Surrogate-model predictions

formula & symmetry & case & theory & remark & result \\
\hline
wurtzite BeO & P63mc & interstitial H next to interstitial vanadium (V, which isn't a vacancy) & surrogate HSE06 & shallow levels aren't counted & charge-state transition level (+3/+4) referenced to the VBM 1.93 eV \\
HfZrO4 & Pc & Ta on Hf's site next to Ta on Zr's site, an ordered alloy & ML-HSE06 & shallow levels aren't counted & charge-state transition level (+1/+2) referenced to the VBM 4.46 eV \\
3C-gallium monophosphide & - & tantalum-for-gallium substitution neighboring a zinc-for-gallium substitution (Ta_Ga–Zn_Ga) & estimated HSE06 & shallow levels aren't counted & charge-state transition level (0/+1) referenced to the VBM 1.13 eV \\
4H-carborundum & P6_3mc, no. 186 & germanium-for-carbon substitution neighboring a scandium-for-carbon substitution (Ge_C–Sc_C) & ML-predicted HSE06 & shallow levels aren't counted & charge-state transition level (0/+1) referenced to the VBM 1.38 eV \\